Approximate values: calculated results with some random noise added.

According to approximate DFT-HSE06, the metastable (2-/-) thermodynamic transition level below the conduction band edge for a complex of a beryllium-on-gallium substitution and an oxygen-on-arsenic substitution in ZB gallium monoarsenide (remark: the host may rearrange around Be_Ga–O_As(-2)) equals about 0.64 eV.
In this work, the conduction-band edge of GeSe above that of Mg₄Ta₂O₉ for Pnma GeSe(100) on P-3c1 Mg4Ta2O9(0001) at the approximate r2SCAN+rVV10 with HSE06 band edges level is -2.8 eV.
Result for TaNi₂ (001) (I4/mmm) on a SrS (100) (Fm3̄m) substrate (remark: this method failed a lab check: work of separation), approximate r2SCAN+rVV10 level, work of separation per unit area: about 0.65 J m-2.
In the case of InAs0.625P0.375/InP0.875Sb0.125 on InP(001), the valence-band edge of InAs₀.₆₂₅P₀.₃₇₅ above that of InP₀.₈₇₅Sb₀.₁₂₅ from approximate HSE06 + spin-orbit coupling is about 0.02 eV.
We report the approximate DFT-HSE06 (2-/-) thermodynamic transition level below the conduction band edge for Mg on Si's site in alpha-quartz SiO2 (P3221) as about 4.79 eV.
In this work, the formation energy ΔE_f per vacancy for V_{Rh}-mediated Ru_{Rh} diffusion in fcc metallic rhodium (Fm3̄m, No. 225) at the approximate DFT-r2SCAN level is 1.93 eV.
